| Formula | Space group | Functional | Estimated band gap in the presence of spin-orbit coupling [eV] |
|---|---|---|---|
| orthorhombic KCeAuSe$_{3}$ | Cmcm, orthorhombic | ML-r2SCAN+rVV10 | 0.56 |
| cubic Sc$_{3}$SnN | Pm-3m, cubic | ML-r²SCAN | 0.00 |
| NaAgSn2Cl6 | R3 | ML-r2SCAN+rVV10 | 3.41 |
| monoclinic Zr$_{3}$Ta$_{2}$FeI$_{3}$F$_{17}$ | C2/m, monoclinic | ML-r2SCAN+rVV10 | 1.17 |
| rhombohedral Y$_{6}$PtAu$_{2}$Zn | R3, rhombohedral | ML-r²SCAN | 0.00 |
| monoclinic ytterbium tantalate (YbTaO$_{4}$) | C2/c, monoclinic | ML-HSE | 4.40 |
| monoclinic Sr$_{3}$GaPt$_{3}$ | C2/m, monoclinic | ML-r²SCAN | 0.00 |
| orthorhombic copper zinc silicon sulfide (Cu$_{2}$ZnSiS$_{4}$) | Cmcm, orthorhombic | ML-GW (G0W0 from r2SCAN) | 2.27 |